At the ML-r2SCAN with hybrid band edges level, an a-Zr0.9Lu0.1O1.95/4H-SiC stack (remark: a learned potential made the glass; this method failed a lab check) shows a conduction band discontinuity (insulator minus the semiconductor) of 0.30 eV.